Surrogate-model predictions for real and hypothetical materials.

ML-r2SCAN run on Al1 Cu1 Pd24 Si3 Y1 (Pm, #6) finished: R at λ = 550 nm = 58.4 %
ML-r2SCAN run on Au1 Ge3 Zn1 (P21/m, #11) finished: R at λ = 550 nm = 56.7 %
ML-r2SCAN run on Bi2 Ca1 In1 O6 (R-3, #148) finished: R at λ = 550 nm = 16.5 %
ML-r2SCAN run on Zr2RhZn (P4/mmm) finished: R at λ = 550 nm = 56.8 %
ML-r2SCAN run on intermetallic Ag6In (R-3, #148) finished: R at λ = 550 nm = 83.8 %
ML-r2SCAN run on intermetallic Y2VCr3 (R-3m, #166) finished: R at λ = 550 nm = 52.9 %
ML-r2SCAN run on Sr3Mg2Mo (Cmmm) finished: R at λ = 550 nm = 55.6 %
ML-r2SCAN run on intermetallic Y3PdAu (Pmc21, #26) finished: R at λ = 550 nm = 51.3 %
ML-r2SCAN run on intermetallic Ho2Ni2In (Immm, #71) finished: R at λ = 550 nm = 53.8 %
ML-r2SCAN run on intermetallic Li2PdSn (Fm-3m, #225) finished: R at λ = 550 nm = 72.9 %
ML-r2SCAN+rVV10 run on Sb5La3S8 (R-3m) finished: R at λ = 550 nm = 32.9 %
ML-r2SCAN run on Ag1 C20 Rh1 Sb10 (P21/c, #14) finished: R at λ = 550 nm = 31.8 %
ML-r2SCAN run on intermetallic Mg4Ag3Au2 (C2/m, #12) finished: R at λ = 550 nm = 74.0 %
ML-r2SCAN run on intermetallic LiSr4Ag3 (Pmm2, #25) finished: R at λ = 550 nm = 68.3 %
ML-r2SCAN run on Ag3 Ga3 Ge2 Ni2 Ti5 (P-6, #174) finished: R at λ = 550 nm = 53.2 %
ML-r2SCAN run on intermetallic PdPt3In (Pnma, #62) finished: R at λ = 550 nm = 64.6 %
ML-r2SCAN run on PdZr6Ho (Amm2) finished: R at λ = 550 nm = 60.7 %
ML-r2SCAN run on LaNb2Ge2 (lanthanum niobium germanide) (I4/mmm, #139) finished: R at λ = 550 nm = 52.5 %
ML-r2SCAN run on Cu2 Ga4 In2 Pd3 Si4 (C2/m, #12) finished: R at λ = 550 nm = 65.5 %
ML-r2SCAN run on intermetallic ZnCo3 (Pmmm, #47) finished: R at λ = 550 nm = 61.9 %
ML-r2SCAN run on Li3Sc5O8 (lithium scandium oxide) (R-3m, #166) finished: R at λ = 550 nm = 30.3 %
ML-r2SCAN run on intermetallic CoMg2Pt4 (C2/m, #12) finished: R at λ = 550 nm = 60.9 %
ML-r2SCAN run on Ag4 Au8 Fe1 Pt6 Sn1 (P31m, #157) finished: R at λ = 550 nm = 61.5 %
ML-r2SCAN run on TaO2Al (P4/mmm) finished: R at λ = 550 nm = 51.8 %
ML-r2SCAN run on W3Ru3Ga2B (tungsten ruthenium gallium boride) (P-62m, #189) finished: R at λ = 550 nm = 57.1 %
ML-r2SCAN run on intermetallic Y2Pd3Au3 (R32, #155) finished: R at λ = 550 nm = 50.1 %
ML-r2SCAN run on Ca7 Li3 Pd21 Se4 Sr1 (Pmmm, #47) finished: R at λ = 550 nm = 50.5 %
ML-r2SCAN run on intermetallic Mo7Tc (P4/mmm, #123) finished: R at λ = 550 nm = 61.3 %
ML-r2SCAN run on intermetallic YSn (Pm-3m, #221) finished: R at λ = 550 nm = 54.6 %
ML-r2SCAN run on intermetallic Pd4RhCu (Cmmm, #65) finished: R at λ = 550 nm = 71.3 %
ML-r2SCAN run on Cu13 Gd3 Lu1 Mg2 Y3 (P-3m1, #164) finished: R at λ = 550 nm = 58.4 %
ML-r2SCAN run on PdRu2Te2 (palladium ruthenium telluride) (Ibam, #72) finished: R at λ = 550 nm = 55.3 %